Estimated by a model fitted to DFT

| formula | theory | remark | work of separation [J/m²] |
|---|---|---|---|
| Mg (101̄0) (P6₃/mmc) grown on MoB₂ (101̄4) (R3̄m) | surrogate r²SCAN+rVV10 | - | 2.45 |
| PaIr₃ (110) (Pm3̄m) grown on LaSeF (101̄2) (P6₃/mmc) | surrogate r²SCAN+rVV10 | this method failed a lab check: work of separation | 2.21 |
| Pm-3m PaIr3(110) on Fd-3m Ge(100) | surrogate r²SCAN+rVV10 | this method failed a lab check: work of separation | 3.96 |
| LiCl (100) (Fm3̄m) grown on PbTiO₃ (100) (P4mm) | surrogate r²SCAN+rVV10 | - | 0.64 |
| P4/nmm PbClF(001) on P43212 Cu2S(101) | surrogate r²SCAN+rVV10 | - | 0.37 |
| FePt (100) (P4/mmm) grown on RhSi (111) (P2₁3) | surrogate r²SCAN+rVV10 | - | 3.67 |
| I4/mmm Ca4As2O(001) on P212121 Ag2GeO3(001) | surrogate r²SCAN+rVV10 | - | 2.07 |
| TaSe₃ (001) (P2₁/m) grown on CuAu₃ (110) (Pm3̄m) | surrogate r²SCAN+rVV10 | - | 1.2 |
| Pt₆Si₅ (001) (P2₁/m) grown on Fe (110) (Im3̄m) | surrogate r²SCAN+rVV10 | - | 4.4 |
| CuTe (001) (Pmmn) grown on Rb₂O (110) (Fm3̄m) | surrogate r²SCAN+rVV10 | this method failed a lab check: work of separation | 0.5 |
| I41/a CaZnF4(112) on P42/nmc ZrO2(101) | surrogate r²SCAN+rVV10 | - | 1.8 |
| BaS (100) (Fm3̄m) grown on BaTiF₆ (101̄0) (R3̄m) | surrogate r²SCAN+rVV10 | - | 0.3 |
| Cu(001) on CdF2(110) (fluorite structure) | surrogate r²SCAN+rVV10 | this method failed a lab check: a work of adhesion's change between two substrates | 1.09 |
| V₆Si₅ (011) (Ibam) grown on RbHoO₂ (0001) (R3̄m) | surrogate r²SCAN+rVV10 | this method failed a lab check: work of separation | 0.39 |
| ZrTe₅ (010) (Cmcm) grown on V₃Ge (110) (Pm3̄n) | surrogate r²SCAN+rVV10 | - | 2.78 |
| TiGa₃ (112) (I4/mmm) grown on Ni₃S₂ (011̄2) (R32) | surrogate r²SCAN+rVV10 | - | 2.57 |